These calculated values have been blurred a little, so none is exact

approximate HSE06 predicts that the S–Ga complex (S_O–Ga_Si) in α-quartz SiO2 has a transition level above valence band (0/-1) of 2.44 eV. approximate HSE06 predicts that the Zn–Ca complex (Zn_Ga–Ca_Ga) in β-Ga2O3 has a transition level above valence band (-1/-2) of 1.73 eV. approximate HSE06 gives the N–F complex (N_O–F_O) in HfO2 (Pca21) a transition level above valence band (+2/+1) of 1.64 eV.